Sn2Ti3O8 (C2/m, No. 12), Nb substituting for Ti (NbTi); ML-HSE (remark: further charges may be stable); transition level above valence band (+1/0) 1.72 eV
MnPtI4 (P42/mcm, No. 132); ML-r2SCAN+U+rVV10; mean electron effective mass 0.80 m_e
cubic pyrochlore scandium digermanate; ML-r2SCAN0; electronic permittivity 3.90
FeY2S4 (I-4, No. 82), (001) surface plane, from the bulk band edges; ML-HSE; ionization energy 6.14 eV
amorphous Ni–Si (78 at.% Ni and 22 at.% Si); ML-r²SCAN (remark: a learned potential made the glass; the modulus is about 15% above a fully relaxed glass's); Young's modulus 128 GPa
Y0.5Bi0.5ScO3/AgTaO3 heterojunction on YInO3(001); an ML model of a dielectric-dependent hybrid+SOC (remark: this method failed a lab check); hole barrier from the first layer into the second 0.18 eV
Ba2ZrGeO6 (Fm-3m); ML-PBE0 (remark: without LO-TO splitting); highest zone-center phonon frequency 757 cm-1
Ca2Y2Cu4MoO10 (P21, No. 4); ML-r2SCANh; formation energy -2.35 eV/atom
Ag3AuTeS (I213, No. 199), missing Ag atom (VAg); ML-HSE (remark: further charges may be stable); transition level above valence band (0/-1) 0.01 eV
HfRh on GaN(0001); ML-r²SCAN; interface energy 0.51 J/m²
AlTh3N2 (P63/mmc, No. 194), neutral missing Th atom (VTh), thorium chemical potential at its upper limit; ML-r²SCAN; formation energy 2.38 eV
TlWOBr4 (C2/m, No. 12); ML-r²SCAN; estimated band gap 0.07 eV
Na2MnAuO3 (P3, No. 143); ML-r²SCAN; shear modulus 27.6 GPa
HfNi4P2 (P42/mnm, No. 136), (211) surface plane; ML-r²SCAN; work function 4.59 eV
Mg3Al2P4 (C2/c), V on Al's site; an ML model of the study of a defect (r2SCAN, against HSE06's band edges) (remark: further charges may be stable); defect's formation energy in mid-gap, under the growth that favours it 0.94 eV
RbLuMo2O8 (P-3m1, No. 164); ML-r2SCAN+rVV10; shear modulus 17.5 GPa
a-Si0.7B0.3O1.85 on MoS2 monolayer; ML-r2SCAN with hybrid band edges (remark: a learned potential made the glass; this method failed a lab check); electron barrier 3.46 eV
V11RuB24 (R-3m, No. 166), (10-11) surface plane; ML-r²SCAN; work function 4.84 eV
Mg2Mn2OSe2F2 (I4/mmm, No. 139); ML-r2SCAN and HSE06; electronic permittivity 4.69
ZrRh3/GaAs(001) Schottky junction; ML-r²SCAN; interface energy 0.24 J/m²
Ru3P4 (I4122); ML-r2SCAN+rVV10; estimated band gap 0.00 eV
amorphous HfMgAlOx (Hf:Mg:Al = 78:14:8); ML-r2SCAN+rVV10 (remark: a learned potential made the glass); formation energy -3.62 eV/atom
P63/mmc Ru(0001) on I4/mcm SrS2(100); ML-r2SCAN+rVV10 with HSE06 band edges (remark: this method failed a lab check); electron barrier 1.74 eV
KCu2AgS2 (P-3m1, No. 164); ML-HSE; estimated band gap 1.46 eV